Values estimated by a neural network (not first-principles results)

When Mn11V5Bi6O36 (C2/m) is calculated with ML-HSE, the predicted least direct gap is 1.86 eV.